Estimates for ideal, clean interfaces

| compound | method | remark | work of separation W_sep [J m-2] |
|---|---|---|---|
| film of W5Si3(110) [I4/mcm] on Zr5Ge3(10-10) [P6_3/mcm] | ML-estimated r²SCAN+rVV10 | - | 3.9 |
| film of Cs2TeBr6(111) [Fm-3m] on BiO2(111) [C2/c] | ML-estimated r²SCAN+rVV10 | - | 0.3 |
| film of LaRh(010) [Cmcm] on ZnS(100) [F-43m] | ML-estimated r²SCAN+rVV10 | this method failed a lab check: work of separation | 1.4 |
| I4/mcm Hf2Ge(101) on P63/mmc Be(10-10) | ML-estimated r²SCAN+rVV10 | - | 2.9 |
| I4/mcm Zr2Ni(110) on P63/mcm Sc5Ge3(0001) | ML-estimated r²SCAN+rVV10 | - | 2.7 |
| film of MoO2(101) [P4_2/mnm] on VIr3(110) [Pm-3m] | ML-estimated r²SCAN+rVV10 | - | 3.3 |
| P63/mmc Co(0001) on Fm-3m K2Te(111) | ML-estimated r²SCAN+rVV10 | this method failed a lab check: work of separation | 0.6 |
| film of WP2(010) [Cmc2_1] on NbB(010) [Cmcm] | ML-estimated r²SCAN+rVV10 | - | 3.8 |
| film of RuTe2(110) [Pa-3] on SiC(110) [F-43m] | ML-estimated r²SCAN+rVV10 | - | 1.4 |
| film of YMg(100) [Pm-3m] on Cu2CdSiTe4(001) [I-42m] | ML-estimated r²SCAN+rVV10 | this method failed a lab check: work of separation | 2.4 |
| film of Cu(111) [Fm-3m] on Fe4N(100) [Pm-3m] | ML-estimated r²SCAN+rVV10 | - | 3.5 |
| film of CuAu(101) [P4/mmm] on Os(10-11) [P6_3/mmc] | ML-estimated r²SCAN+rVV10 | - | 4.2 |
| film of CaF2(111) [Fm-3m] on Ca3GeO(110) [Imma] | ML-estimated r²SCAN+rVV10 | - | 0.9 |
| film of ZrC(100) [Fm-3m] on NbSe3(001) [P2_1/m] | ML-estimated r²SCAN+rVV10 | - | 0.8 |
| film of In(101) [I4/mmm] on Ca2Si(100) [Pnma] | ML-estimated r²SCAN+rVV10 | this method failed a lab check: work of separation | 1.3 |
| film of BiInO3(100) [Pna2_1] on ZnSe(110) [F-43m] | ML-estimated r²SCAN+rVV10 | - | 1 |
| Pm-3m ScPt(110) on P63/mcm Zr5Ge3(10-10) | ML-estimated r²SCAN+rVV10 | - | 3.2 |
| Fm-3m DyH2(110) on P4/nmm ZrSiS(001) | ML-estimated r²SCAN+rVV10 | - | 1.2 |
| Cmcm LaRh(010) on R-3 CaSnO3(0001) | ML-estimated r²SCAN+rVV10 | this method failed a lab check: work of separation | 1.1 |
| film of Ta5B6(010) [Cmmm] on KInTe2(110) [I4/mcm] | ML-estimated r²SCAN+rVV10 | this method failed a lab check: work of separation | 1.5 |
| film of SiSe2(010) [Ibam] on Cu2ZnSiTe4(001) [I-42m] | ML-estimated r²SCAN+rVV10 | - | 0.5 |
| Cmcm ZrGe2(021) on F-43m SiGe(110) | ML-estimated r²SCAN+rVV10 | this method failed a lab check: work of separation | 1.9 |
| film of RhSi(100) [P2_13] on Cr3Si(100) [Pm-3n] | ML-estimated r²SCAN+rVV10 | - | 4.4 |
| Fm-3m Pb(100) on P63/mmc Mo2GaC(0001) | ML-estimated r²SCAN+rVV10 | - | 2.7 |